ML-r2SCAN, quasi-harmonic to first order gives Sc2RhTe [P63/mmc] a mean linear thermal expansion at 300 K by r2SCAN of 13.2 10⁻⁶/K.
ML-r2SCAN meta-GGA predicts that Ba6Mg3FeRh7 [C2/m] has a mean linear thermal expansion at 300 K of 13.9 ppm/K.
ML-r2SCAN, quasi-harmonic to first order gives SrZr2Nb4O15 [C2] a mean linear thermal expansion at 300 K by r2SCAN of 7.4 10⁻⁶/K.
ML-r2SCAN, quasi-harmonic to first order gives Co4Mg9 [I-43m] a mean linear thermal expansion at 300 K by r2SCAN of 16.5 10⁻⁶/K.
ML-r2SCAN, quasi-harmonic to first order gives Ca2YGa4 [Immm] a mean linear thermal expansion at 300 K by r2SCAN of 15.1 10⁻⁶/K.
ML-r2SCAN, quasi-harmonic to first order gives K4Si23 clathrate a mean linear thermal expansion at 300 K by r2SCAN of 9.2 10⁻⁶/K.
ML-r2SCAN+rVV10, quasi-harmonic to first order predicts that Li4ZnAs2 [Cc] has a mean linear thermal expansion at 300 K by r2SCAN of 24.3 10⁻⁶/K.
ML-r2SCAN, quasi-harmonic to first order predicts that Sc2HfN2 [R-3m] has a mean linear thermal expansion at 300 K by r2SCAN of 6.9 10⁻⁶/K.
ML-r2SCAN, quasi-harmonic to first order gives Ac2AgS [Cmcm] a mean linear thermal expansion at 300 K by r2SCAN of 12.6 10⁻⁶/K.
ML-r2SCAN, quasi-harmonic to first order predicts that LiMgAs [P-43m] has a mean linear thermal expansion at 300 K by r2SCAN of 17.3 10⁻⁶/K.
ML-r2SCAN meta-GGA predicts that AgAlS2 [I-42d] has a mean linear thermal expansion at 300 K of 6.3 ppm/K.
ML-r2SCAN meta-GGA predicts that Ca3La3Cu3Ge5 [Cm] has a mean linear thermal expansion at 300 K of 13.7 ppm/K.
ML-r2SCAN+U gives Be3V2O8 [Cmce] a mean linear thermal expansion at 300 K of 5.8 ppm/K.
ML-r2SCAN, quasi-harmonic to first order predicts that V2RuC [R-3m] has a mean linear thermal expansion at 300 K by r2SCAN of 6.8 10⁻⁶/K.
ML-r2SCAN, quasi-harmonic to first order predicts that Pr2SbNbO8 [C2] has a mean linear thermal expansion at 300 K by r2SCAN of 10.3 10⁻⁶/K.
ML-r2SCAN meta-GGA predicts that ZnF2 [P4_2/mnm] has a mean linear thermal expansion at 300 K of 10.8 ppm/K.
ML-r2SCAN meta-GGA gives Sb2S3 [Cc] a mean linear thermal expansion at 300 K of 17.6 ppm/K.
ML-r2SCAN meta-GGA predicts that BaY2CrN4 [Cmcm] has a mean linear thermal expansion at 300 K of 8.8 ppm/K.
ML-r2SCAN meta-GGA predicts that Sc2Sn [P-62m] has a mean linear thermal expansion at 300 K of 11.6 ppm/K.
ML-r2SCAN meta-GGA gives LiBr·H2O [Cmcm] a mean linear thermal expansion at 300 K of 31.2 ppm/K.
ML-r2SCAN+rVV10, quasi-harmonic to first order gives C4H4B2N20 [P-1] a mean linear thermal expansion at 300 K by r2SCAN of 22.7 10⁻⁶/K.
ML-r2SCAN+rVV10, quasi-harmonic to first order gives ordered ZnTe0.75Se0.25 [P-43m] a mean linear thermal expansion at 300 K by r2SCAN of 8.0 10⁻⁶/K.
ML-r2SCAN, quasi-harmonic to first order predicts that LiHC2O2 [P-1] has a mean linear thermal expansion at 300 K by r2SCAN of 20.3 10⁻⁶/K.
ML-r2SCAN, quasi-harmonic to first order predicts that LiMgMnZn6Ir11 [R3m] has a mean linear thermal expansion at 300 K by r2SCAN of 9.0 10⁻⁶/K.
ML-r2SCAN+rVV10, quasi-harmonic to first order gives Nb2Hg2B3 [P-3m1] a mean linear thermal expansion at 300 K by r2SCAN of 10.6 10⁻⁶/K.
ML-r2SCAN meta-GGA gives Y5N4 [C2/c] a mean linear thermal expansion at 300 K of 7.5 ppm/K.
ML-r2SCAN, quasi-harmonic to first order predicts that CaB2N2H10 [C2] has a mean linear thermal expansion at 300 K by r2SCAN of 22.9 10⁻⁶/K.
ML-r2SCAN, quasi-harmonic to first order predicts that MgNi2H6 [Pa-3] has a mean linear thermal expansion at 300 K by r2SCAN of 16.0 10⁻⁶/K.
ML-r2SCAN meta-GGA predicts that Eu3Dy2Si3 [Fmm2] has a mean linear thermal expansion at 300 K of 11.7 ppm/K.
ML-r2SCAN, quasi-harmonic to first order predicts that Ba3Sr9Al4O16F4 [P422] has a mean linear thermal expansion at 300 K by r2SCAN of 13.0 10⁻⁶/K.
ML-r2SCAN, quasi-harmonic to first order predicts that Ta2WPt [P4/nmm] has a mean linear thermal expansion at 300 K by r2SCAN of 6.3 10⁻⁶/K.
ML-r2SCAN, quasi-harmonic to first order gives Ba3SnSi2O8 [R3m] a mean linear thermal expansion at 300 K by r2SCAN of 11.8 10⁻⁶/K.